Formula	Theory	Remark	Result
Ba₂SnO₄(001) deposited on Si(110), fit 3	ML-r²SCAN+rVV10 with HSE06 band edges	-	valence band offset Ev(Ba₂SnO₄) − Ev(Si) -2.5 eV
hexagonal CdSe(101̄0) deposited on PbBr₂(100)	ML-r²SCAN+rVV10 with HSE06 band edges	-	valence band offset Ev(CdSe) − Ev(PbBr₂) 1.1 eV
InVO₄(010) deposited on LaScO₃(001), fit 2	ML-r²SCAN+rVV10 with HSE06 band edges	-	valence band offset Ev(InVO₄) − Ev(LaScO₃) -1.0 eV
CaMg₂Bi₂(0001) deposited on AgGaS₂(101)	ML-r²SCAN+rVV10 with HSE06 band edges	-	valence band offset Ev(CaMg₂Bi₂) − Ev(AgGaS₂) 1.8 eV
Tm₂O₂S(0001) deposited on cubic PbTiO₃(100)	ML-r²SCAN+rVV10 with HSE06 band edges	4f levels left out	valence band offset Ev(Tm₂O₂S) − Ev(PbTiO₃) 0.4 eV
Mg₂GeO₄(111) deposited on K₂SO₄(100)	ML-r²SCAN+rVV10 with HSE06 band edges	-	valence band offset Ev(Mg₂GeO₄) − Ev(K₂SO₄) 1.0 eV
ZnF₂(110) deposited on ScPtSb(110)	ML-r²SCAN+rVV10 with HSE06 band edges	-	valence band offset Ev(ZnF₂) − Ev(ScPtSb) -5.2 eV
SrCuAs(101̄0) deposited on La₂Sn₂O₇(100)	ML-r²SCAN+rVV10 with HSE06 band edges	-	valence band offset Ev(SrCuAs) − Ev(La₂Sn₂O₇) 3.7 eV